At the ML-r2SCAN+rVV10 with HSE06 band edges level, $\mathrm{V_{Be}}$ in orthorhombic Be$_{2}$MgS$_{3}$ (No. 36) (in the growth that favours it most) (remark: further charges may be stable) shows a formation energy with the Fermi level at midgap of 1.1 eV.

According to ML-r2SCAN+rVV10 with HSE06 band edges, $\mathrm{F_{S}}$ in trigonal ZnLi$_{2}$S$_{2}$ (No. 156) (in the growth that favours it most) (remark: further charges may be stable) has a formation energy with the Fermi level at midgap of 1.0 eV.

According to ML-r2SCAN with HSE06 band edges, $\mathrm{Fe_{Ga}}$ in rhombohedral Ga$_{3}$O$_{7}$P (No. 160) (in the growth that favours it most) (remark: further charges may be stable) has a formation energy with the Fermi level at midgap of 0.4 eV.

According to ML-r2SCAN with HSE06 band edges, $\mathrm{Eu_{Y}}$ in rhombohedral YAB (YAl$_{3}$(BO$_{3}$)$_{4}$) (No. 155) (in the growth that favours it most) (remark: further charges may be stable) has a formation energy with the Fermi level at midgap of -0.1 eV.

According to ML-r2SCAN with HSE06 band edges, $\mathrm{Zn_{i}}$ in monoclinic Ir$_{2}$GaBiS$_{6}$ (No. 11) (in the growth that favours it most) (remark: further charges may be stable) has a formation energy with the Fermi level at midgap of 2.4 eV.

At the ML-r2SCAN with HSE06 band edges level, $\mathrm{Ge_{Se}}$ in orthorhombic arsenic triselenide (As$_{2}$Se$_{3}$) (No. 62) (in the growth that favours it most) (remark: further charges may be stable) shows a formation energy with the Fermi level at midgap of 1.3 eV.

At the ML-r2SCAN with HSE06 band edges level, $\mathrm{Nb_{Hf}}$ in monoclinic HfSr$_{2}$O$_{4}$ (No. 12) (in the growth that favours it most) (remark: further charges may be stable) shows a formation energy with the Fermi level at midgap of -0.1 eV.

At the ML-r2SCAN+rVV10 with HSE06 band edges level, $\mathrm{Li_{Ca}}$ in olivine-type Ca$_{2}$SiSe$_{4}$ (in the growth that favours it most) (remark: further charges may be stable) shows a formation energy with the Fermi level at midgap of -0.1 eV.